Cu3S3SeV (Cmc21, No. 36) by ML-r²SCAN+rVV10 -> mean lattice thermal conductivity with one isotope of each element at 300 K by the Boltzmann equation in r2SCAN 8.9 W/(m K)
Zn3CuO (Pm-3m), (310) surface by ML-RPBE -> adsorption energy of OH by RPBE -0.26 eV
interface between Er5Ga3 and 6H-SiC(000-1) by ML-r²SCAN -> interface energy 1.29 J/m²
BaHg2CaF8 (barium mercury calcium fluoride) (P2/m, No. 10) by ML-r²SCAN -> electron effective mass 0.65 electron masses
NbSe2/single-layer ZrS2 contact by ML-r²SCAN+rVV10 with HSE06 band edges (remark: this method failed a lab check) -> electron barrier 0.69 eV
ZnS (P63mc), F on S's site by an ML model of the study of a defect (r²SCAN, against HSE06's band edges) (remark: further charges may be stable) -> defect's formation energy in mid-gap, under the growth that favours it 1.02 eV
TlBi2Cl7 (P-1) by ML-HSE06 -> estimated band gap 4.13 eV
Au(Pb) alloy at 550 K by ML-r²SCAN -> free energy of segregation to grain boundaries -0.48 eV
NiPd intermetallic (P4/mmm, No. 123), (101)-oriented surface by ML-BEEF-vdW, on RPBE's structures -> adsorption energy of COOH by BEEF-vdW -0.66 eV
RbTa2N3 (rubidium tantalum nitride) (P-6, No. 174), (30-32)-oriented surface by ML-r²SCAN -> work function 2.32 eV
LaNiF5 (lanthanum nickel fluoride) (C2/c, No. 15) by ML-r²SCAN+U+rVV10 -> hole mass 12.9 m_e
ClInS4Sb2 (C2/m, No. 12), interstitial oxygen atom, defect formation energy minimized over growth conditions by ML-r²SCAN+rVV10 with HSE06 band edges (remark: further charges may be stable) -> formation energy with Fermi level in mid gap 1.32 eV
a-TaLaSiON (14.2 at.% Ta, 11.3 at.% La, 10.9 at.% Si, 41.9 at.% O and 21.6 at.% N) by ML-r²SCAN (remark: a learned potential made the glass) -> formation energy -2.51 eV/atom
ZrGa13N (zirconium gallium nitride) (P4/nmm, No. 129), (111)-oriented surface by ML-r²SCAN -> work function 4.17 eV
amorphous bismuth phosphorus oxide (P/(Bi+P) = 0.29) by ML-r²SCAN+rVV10 (remark: a learned potential made the glass) -> Young's modulus 47.0 GPa
Ti2O2(TeO3) (P21/c) by ML-r²SCAN+U -> hole mass 3.6 m_e
LiMg2MnS4 (lithium magnesium manganese sulfide) (I-42m, No. 121), (101)-oriented surface, from the bulk band edges by ML-r²SCAN -> ionization energy 5.68 eV
Sr2Rh3ZnSn4 (P-4m2) by ML-r²SCAN -> plasma frequency 4.28 eV
CuZn(110) on top of LaScO3(010) by ML-r²SCAN+rVV10 (remark: this method failed a lab check) -> work of separation 1.31 J/m²
C17H13NO3 (P-1), (001) surface by an ML model of the study of adsorption in HSE06 (starting from r²SCAN's structures) -> adsorption energy of H by HSE06 0.28 eV
BL Ni(OH)2 by ML-r²SCAN+rVV10 (remark: this method failed a lab check) -> work of separation 0.643 J/m²
film of SrF2(111) [Fm-3m] on C(111) [Fd-3m] by ML-r²SCAN+rVV10 with HSE06 band edges -> valence offset (film less substrate) -2.86 eV
LiAlTe2 (lithium aluminum telluride) (I4/m, No. 87), (121)-oriented surface by ML-r²SCAN+rVV10 -> ionization energy 5.65 eV
Ti3SiC2 on GaN(0001) by ML-r²SCAN with HSE06 band edges (remark: this method failed a lab check) -> electron barrier 1.35 eV
La2GaN3 (lanthanum gallium nitride) (C2/c, No. 15), carbon atom occupying a nitrogen lattice site by ML-HSE06 (remark: further charges may be stable) -> transition level above valence band (0/-1) 0.97 eV
In0.1875Al0.5625Ga0.25Sb/AlAs heterojunction on ZnTe(001) by ML-HSE06+SOC (remark: this method failed a lab check) -> electron barrier from the first layer into the second -0.56 eV
N5Nb4S9V6 (R-3m, No. 166) by ML-PBEsol -> phonon-limited resistivity at 300 K 146 μΩ cm
Y4GaZrS4 (yttrium gallium zirconium sulfide) (I4/m, No. 87) by ML-r²SCAN -> phonon-limited resistivity at 300 K 40.0 μΩ cm
C6H5N2NaO6 (C2) by ML-r²SCAN+rVV10 -> electron effective mass 6.6 electron masses
La2SnO2Se2 (Cmc21) by ML-r²SCAN (remark: without LO-TO splitting) -> highest zone-center phonon 453 cm⁻¹
Al(100)/single-layer PtS2 contact by ML-r²SCAN+rVV10 -> unrelaxed work of separation 0.82 J/m²
PtZnBi (F-43m), (111) surface by ML-r²SCAN -> adsorption energy of O by r2SCAN 1.22 eV